Estimates for ideal, clean interfaces

With estimated r2SCAN+rVV10, we obtain for tetragonal Gd₂BiO₂(101) grown on hexagonal CaIn₂P₂(0001) (remark: this method failed a lab check: work of separation) an interfacial work of separation of 1.11 J/m^2. Calculations on Pm-3m VRh3(100) on Fm-3m YB12(100) with estimated r2SCAN+rVV10 yield an interfacial work of separation of 6.13 J/m^2. With estimated r2SCAN+rVV10, we obtain for cubic NdCd(100) grown on rhombohedral CuRhO₂(011̄2) (remark: this method failed a lab check: work of separation) an interfacial work of separation of 3.57 J/m^2. With estimated r2SCAN+rVV10, we obtain for cubic TmIn₃(100) grown on tetragonal CdZnTe₂(100) [zincblende (110)] (remark: this method failed a lab check: work of separation) an interfacial work of separation of 0.95 J/m^2. Calculations on hexagonal Hf₂S(0001) grown on trigonal Ta₂N(0001) with estimated r2SCAN+rVV10 yield an interfacial work of separation of 4.67 J/m^2. With estimated r2SCAN+rVV10, we obtain for rhombohedral LiPb(112̄0) grown on orthorhombic Ru₅Si₃(010) an interfacial work of separation of 2.11 J/m^2. Calculations on Al₂O₃(112̄0) (corundum type) with a Sc(0001) overlayer with estimated r2SCAN+rVV10 (remark: this method failed a lab check: a work of adhesion's change between two substrates) yield an interfacial work of separation of 2.31 J/m^2. With estimated r2SCAN+rVV10, we obtain for SnSe(111) [Cmcm] grown on cubic NaBr(100) an interfacial work of separation of 0.25 J/m^2.